Approximate values from a learned model for possibly hypothetical materials

Calculations on Hᵢ in monoclinic LuYAl₂O₆ in P2₁/m with an ML model of the study of a defect (r²SCAN, against HSE06's band edges) (remark: further charges may be stable) yield a defect formation energy at mid-gap under the most favorable growth conditions of 2.40 eV. Calculations on monoclinic TiRe₂₄Ag₂Mo₅Pd₃ in C2/m with ML-r²SCAN, from the Fermi surface yield a mean free-carrier plasma frequency ω_pl of 3.18 eV.